Estimates from a network trained on simulations for known or invented materials (not first-principles results)

* Au7Sn2 [R-3m, rhombohedral], (0001) slab: ML-DFT (r2SCAN) work function 4.64 eV
* LaGa [Cmcm, orthorhombic], (001) slab: ML-r2SCAN+rVV10 work function 3.16 eV